ML-DFT (r2SCAN) gives amorphous SiO2/HfO2 with an oxide layer of 75% Lu and 25% U (remark: a learned potential made the glass; this method failed a lab check; the HfO2 is largely crystalline) a gate threshold voltage shift of -0.14 V.